Within ML-r2SCAN meta-GGA, Th/Ni site exchange in Ni2Zr5Th (space group P21/m, monoclinic) (charge: 0) is found to have an antisite pair formation energy (nearby sites) of 1.91 eV.
Within ML-r2SCAN meta-GGA, Sr/Sn site exchange in SnSr2O4 (space group Imma, orthorhombic) (charge: 0) is found to have an antisite pair formation energy (nearby sites) of 2.45 eV.
Within ML-r2SCAN meta-GGA, Te/Ba site exchange in Ba3TeSe2 (space group Immm, orthorhombic) (charge: 0) is found to have an antisite pair formation energy (nearby sites) of 7.12 eV.
Cu and In on each other's sites in CuInNi4 (space group F-43m) (charge: 0) was studied in ML-r2SCAN meta-GGA, where its antisite pair formation energy (nearby sites) equals 0.19 eV.
Cd/Zn site exchange in ZnCdTe2 (space group Pmc21, orthorhombic) (charge: 0) was studied in ML-r2SCAN meta-GGA, where its antisite pair formation energy (nearby sites) equals -0.04 eV.
Ir and Si on each other's sites in Ba3Ir4Si4 (space group I-43m) (charge: 0) was studied in ML-r2SCAN meta-GGA, where its antisite pair formation energy (nearby sites) equals 3.12 eV.
Within ML-r2SCAN meta-GGA, In/Mn site exchange in Co4InMnY4Si3 (space group Cmmm, orthorhombic) (charge: 0) is found to have an antisite pair formation energy (nearby sites) of 0.70 eV.
Within ML-r2SCAN meta-GGA, Fe/Sr site exchange in Fe3Sr3C5 (space group P-1, triclinic) (charge: 0) is found to have an antisite pair formation energy (nearby sites) of 5.21 eV.
Within ML-r²SCAN+rVV10, Ce and Sc on each other's sites in ScCe3Te6 (space group R-3m) (charge: 0) is found to have an antisite pair formation energy (nearby sites) of 0.45 eV.
Within ML-r²SCAN+rVV10, W/S site exchange in WS2 (space group R3m, rhombohedral) (charge: 0) is found to have an antisite pair formation energy (nearby sites) of 10.70 eV.
Within ML-r2SCAN meta-GGA, Ga and As on each other's sites in SrIn4Ga8As15Os9 (space group I4/mmm) (charge: 0) is found to have an antisite pair formation energy (nearby sites) of 0.56 eV.
Within ML-r2SCAN meta-GGA, Zn/V site exchange in Ir4VZn3 (space group Pmmm, orthorhombic) (charge: 0) is found to have an antisite pair formation energy (nearby sites) of 0.17 eV.
Within ML-r²SCAN+U, Cu/As site exchange in Cu2As2O7 (space group P21/c, monoclinic) (charge: 0) is found to have an antisite pair formation energy (nearby sites) of 3.00 eV.
Ag and Ra on each other's sites in RaAg2O4 (space group C2/c) (charge: 0) was studied in ML-r²SCAN+U, where its antisite pair formation energy (nearby sites) equals 3.23 eV.
Sc/O site exchange in Sc2O (space group P-3m1, trigonal) (charge: 0) was studied in ML-r²SCAN+rVV10, where its antisite pair formation energy (nearby sites) equals 7.11 eV.
Mg/Zn site exchange in ZnHgMg2Se4 (space group I-42m, tetragonal) (charge: 0) was studied in ML-r2SCAN meta-GGA, where its antisite pair formation energy (nearby sites) equals -0.03 eV.
B/Sr site exchange in ScSrBS4 (space group P21/m, monoclinic) (charge: 0) was studied in ML-r²SCAN+rVV10, where its antisite pair formation energy (nearby sites) equals 4.21 eV.
Within ML-r²SCAN+rVV10, Bi and Li on each other's sites in Li2BiSbS4 (space group R-3m) (charge: 0) is found to have an antisite pair formation energy (nearby sites) of 0.41 eV.
In and Te on each other's sites in InGeTe2 (space group I4/mmm) (charge: 0) was studied in ML-r2SCAN meta-GGA, where its antisite pair formation energy (nearby sites) equals 0.94 eV.
Within ML-r2SCAN meta-GGA, Ca/Ba site exchange in PtBaCa (space group F-43m, cubic) (charge: 0) is found to have an antisite pair formation energy (nearby sites) of -0.15 eV.
Within ML-r²SCAN+rVV10, I/O site exchange in PrOI (space group P4/nmm, tetragonal) (charge: 0) is found to have an antisite pair formation energy (nearby sites) of 7.58 eV.
Within ML-r2SCAN meta-GGA, N/Mo site exchange in MoTa8N15 (space group C2/m, monoclinic) (charge: 0) is found to have an antisite pair formation energy (nearby sites) of 6.41 eV.
Within ML-r2SCAN meta-GGA, In/Sc site exchange in In7Sc (space group Fm-3m, cubic) (charge: 0) is found to have an antisite pair formation energy (nearby sites) of 0.80 eV.
Within ML-r²SCAN+rVV10, Bi and As on each other's sites in BiH7CuAs9 (space group C2/c) (charge: 0) is found to have an antisite pair formation energy (nearby sites) of 0.31 eV.
Within ML-r²SCAN+U, Bi and Sr on each other's sites in Sr4Bi2O (space group I4/mmm) (charge: 0) is found to have an antisite pair formation energy (nearby sites) of 6.87 eV.
Fe/Si site exchange in Fe2HfSi2 (space group I4/mmm, tetragonal) (charge: 0) was studied in ML-r2SCAN meta-GGA, where its antisite pair formation energy (nearby sites) equals 2.43 eV.
Nb/B site exchange in NbHf2B2 (space group P4/mbm, tetragonal) (charge: 0) was studied in ML-r2SCAN meta-GGA, where its antisite pair formation energy (nearby sites) equals 4.80 eV.
Bi and Zn on each other's sites in BaZnBi2 (space group I4/mmm) (charge: 0) was studied in ML-r²SCAN+rVV10, where its antisite pair formation energy (nearby sites) equals 2.21 eV.
Within ML-r2SCAN meta-GGA, La/Mo site exchange in Mo2La2O9 (space group P-1, triclinic) (charge: 0) is found to have an antisite pair formation energy (nearby sites) of 4.33 eV.
Ge/Si site exchange in Ni4Ge3Si (space group P21/m, monoclinic) (charge: 0) was studied in ML-r2SCAN meta-GGA, where its antisite pair formation energy (nearby sites) equals 0.02 eV.
Pd/Al site exchange in Al2Pd2La (space group I4/mmm, tetragonal) (charge: 0) was studied in ML-r2SCAN meta-GGA, where its antisite pair formation energy (nearby sites) equals 0.81 eV.
Within ML-r²SCAN+rVV10, Y/In site exchange in In3YTe6 (space group P21/m, monoclinic) (charge: 0) is found to have an antisite pair formation energy (nearby sites) of 0.06 eV.